This document contains no calculations or measurements, only machine-learned estimates of what each named method would give. Some random noise has been added.

The estimated r²SCAN number for the interfacial work of separation of the ruthenium(0001)/ruthenium dioxide (101) interface after the addition of an amount of carbon equivalent to 0.20 ML (remark: not checked against measurements) is 1.9 J/m².
Next is calcium on the germanium site adjacent to vanadium on the silicon site in zinc-blende SiGe (long-range-ordered alloy), where estimated HSE06 puts the binding energy (neutral pair from neutral constituents, isolated defects minus complex) at 2.7 eV.
Using estimated HSE06, we find that the association energy (positive means attraction) for neutral defects for the Ga-Co pair (Ga_Si–Coᵢ) in zinc blende Si₀.₅Ge₀.₅ (long-range-ordered alloy) is about 1.02 eV.
The table lists the estimated r2SCAN+rVV10 relaxed separation work for vanadium monoboride (101) coated with titanium nitride (001), with 1/2 ML of carbon at the boundary (remark: this method has passed no lab check, and failed one on pairs that react) as 1.3 J/m².
In the case of Zn on Ga's site next to interstitial Ru in zinc-blende GaP (F-43m), the pairing energy (> 0 is attractive) for neutral pair from neutral constituents from estimated HSE06 is 2.02 eV.
For a system consisting of the C_Ge-Ag_Ge complex in diamond-cubic Ge (Fd-3m), the estimated HSE06 E_bind (energy cost of separating the pair) for neutral pair from neutral constituents is 0.6 eV.
The value we adopt for the estimated r²SCAN dopant segregation energy (best interface site relative to the semiconductor interior, negative if the interface is preferred) of a substitutional phosphorus atom where erbium meets silicon(110) (remark: an idealized interface) is about -0.9 eV.
Going by estimated HSE06, the pairing energy (neutral pair from neutral constituents, isolated defects minus complex) for a defect pair of substitutional platinum on the silicon site and substitutional yttrium on the silicon site in zinc blende SiGe (alloy with ordered site occupancy) should be 0.9 eV.
